Surrogate-model predictions

When Fm-3m NdTe(100) on P63/mmc GaS(0001) is calculated with ML-estimated r2SCAN+rVV10 (remark: this method failed a lab check: work of separation), the work of separation (WoS) is 0.4 J/m^2.